compound; space group; theory; imaginary part of the interband dielectric function at 3 eV
Ni4AuIn12; Im-3m; ML-r²SCAN; 13.2